Machine-learning estimates, not calculations

Formula; Method; Remark; Work of separation [J/m²]
Fm-3m Au(100) on I222 Ag2BaSnSe4(001); ML-estimated r²SCAN+rVV10; this method failed a lab check: work of separation; 0.91
I4/m Ti5Se4(100) on P-6m2 NbN(10-10); ML-estimated r²SCAN+rVV10; -; 0.74
Pm3̄m RuAl(100) with a P4₂/mnm MoO₂(001) overlayer; ML-estimated r²SCAN+rVV10; -; 3.41
R3̄m Th₃N₄(0001) with an I4₁md NbP(001) overlayer; ML-estimated r²SCAN+rVV10; this method failed a lab check: work of separation; 3.1
P6₃/mmc PtSb(101̄1) with a Fm3̄m Au(111) overlayer; ML-estimated r²SCAN+rVV10; -; 1.93
Pm3̄m LaB₆(111) with a P3̄m1 NiTe₂(0001) overlayer; ML-estimated r²SCAN+rVV10; -; 0.73
P3̄m1 Co₂AlSi₂(011̄1) with a R3̄m Sb(0001) overlayer; ML-estimated r²SCAN+rVV10; -; 1.03
P4/mmm MnPt(110) with a P6/mmm CoSn(101̄0) overlayer; ML-estimated r²SCAN+rVV10; -; 3.56
Pm-3m YMg(100) on I4/mcm Hf2Si(101); ML-estimated r²SCAN+rVV10; -; 2.47
Pna2₁ ZnGeN₂(010) with a Fm3̄m ScB₁₂(100) overlayer; ML-estimated r²SCAN+rVV10; this method failed a lab check: work of separation; 3.53
Fm3̄m LiI(110) with a F4̄3m BN(110) overlayer; ML-estimated r²SCAN+rVV10; -; 0.31
Ibam SiSe₂(100) with a Pmmn Ag₃Sn(001) overlayer; ML-estimated r²SCAN+rVV10; this method failed a lab check: work of separation; 0.25
Cmcm BaPd(111) with an I4/m Zr₅Te₄(110) overlayer; ML-estimated r²SCAN+rVV10; -; 1.04
I4/mmm Ca₄Bi₂O(001) with an I4/m Ta₄N₅(001) overlayer; ML-estimated r²SCAN+rVV10; this method failed a lab check: work of separation; 1.59
Pm-3m PrB6(111) on I4/mmm VNi3(112); ML-estimated r²SCAN+rVV10; -; 3.24
I4/mmm Gd₂BiO₂(001) with an Im3̄m W(100) overlayer; ML-estimated r²SCAN+rVV10; -; 3.03